Machine-learning estimates, not calculations

surrogate HSE06 predicts that Te hopping between interstitial positions in monoclinic ZrO₂ (2- charge state) has a migration barrier of 1.92 eV.
surrogate HSE06 gives diffusion of O-site Ga via O vacancies in rhombohedral TaLiO₃ (1+ charge state) a migration barrier of 2.87 eV.
ML-estimated r2SCAN gives Mn migration by the interstitial mechanism in ZnSe [F-43m] (zinc-blende, charge +3) a migration barrier of 0.86 eV.
surrogate HSE06 predicts that B hopping between interstitial positions in zircon-type HfSiO₄ (1+ charge state) has a migration barrier of 1.14 eV.
estimated r2SCAN predicts that diffusion of Ga-site Re via Ga vacancies in GaAs (1+ charge state) has a migration barrier of 2.31 eV.
surrogate r2SCAN predicts that Cr hopping between interstitial positions in garnet Al₅Y₃O₁₂ (1+ charge state) has a migration barrier of 0.6 eV.
estimated r2SCAN gives C hopping between interstitial positions in rhombohedral YOF (2+ charge state) a migration barrier of 1.31 eV.
ML-r2SCAN predicts that C hopping between interstitial positions in hexagonal La₂O₃ (2+ charge state) has a migration barrier of 1.44 eV.
estimated HSE06 gives Cl migration by the interstitial mechanism in WS2 [P63/mmc] (bulk 2H, charge -1) a migration barrier of 0.79 eV.
ML-predicted r2SCAN gives diffusion of Ta-site Se via Ta vacancies in bcc Ta a migration barrier of 1.11 eV.
ML-estimated r2SCAN predicts that S migration by the vacancy mechanism in ZnTe [F-43m] (zinc-blende, on Te's site, paired with a vacancy of Te, charge +2) has a migration barrier of 1.46 eV.
surrogate HSE06 predicts that P hopping between interstitial positions in θ-Al₂O₃ (1+ charge state) has a migration barrier of 0.65 eV.
ML-predicted HSE06 predicts that diffusion of Si-site Re via Si vacancies in 4H-SiC (2+ charge state) has a migration barrier of 5.42 eV.
ML-r2SCAN predicts that B hopping between interstitial positions in ZnO (1+ charge state) has a migration barrier of 1.05 eV.
ML-estimated r2SCAN predicts that Sb hopping between interstitial positions in α-quartz GeO₂ (1+ charge state) has a migration barrier of 0.89 eV.
surrogate HSE06 predicts that Br hopping between interstitial positions in zinc-blende BN (1+ charge state) has a migration barrier of 2.78 eV.